Surrogate-model predictions for materials that may not exist (not simulated directly).

Task: estimate the ML-r2SCAN result for rhombohedral Ba2SrMg9 [R-3m, No. 166].
Answer: C11 44 GPa

Task: estimate the ML-r2SCAN result for trigonal ZnCr4Te8 [P-3m1, No. 164].
Answer: C11 80 GPa

Q: What does ML-r2SCAN+rVV10 give for tetragonal BaCe2MnS5 [I4/mcm, No. 140]?
A: The C11 is 103 GPa.

Task: estimate the ML-r2SCAN result for orthorhombic LaFe2AsC [Cmcm, No. 63].
Answer: C11 198 GPa

Q: What does ML-r2SCAN give for tetragonal IrPd8 [I4/mmm, No. 139]?
A: The C11 is 301 GPa.

Task: estimate the ML-r2SCAN result for TiP [P213].
Answer: C11 281 GPa

Task: estimate the ML-r2SCAN+rVV10 result for monoclinic Sr6Se5 [C2/m, No. 12].
Answer: C11 76 GPa

Q: What does ML-r2SCAN give for orthorhombic RhSc4Hf [Amm2, No. 38]?
A: The C11 is 132 GPa.

Task: estimate the ML-r2SCAN result for hexagonal Hf6RhZn2 [P-62m, No. 189].
Answer: C11 194 GPa

Q: What does ML-r2SCAN give for hexagonal WPdP [P-62m, No. 189]?
A: The C11 is 320 GPa.

Task: estimate the ML-r2SCAN result for rhombohedral AgW8Au7Se24 [R-3m, No. 166].
Answer: C11 101 GPa

Q: What does ML-r2SCAN give for CuSi2P3 [Cc]?
A: The C11 is 194 GPa.

Q: What does ML-r2SCAN give for trigonal NaPr4Te2MoO11 [P-31c, No. 163]?
A: The C11 is 152 GPa.

Task: estimate the ML-r2SCAN result for IrPtB [P21/m].
Answer: C11 417 GPa

Q: What does ML-r2SCAN+rVV10 give for monoclinic C12H9Br2O3Pb [Cc, No. 9]?
A: The C11 is 22 GPa.

Q: What does ML-r2SCAN give for rhombohedral Ba2NiAg3 [R-3m, No. 166]?
A: The C11 is 63 GPa.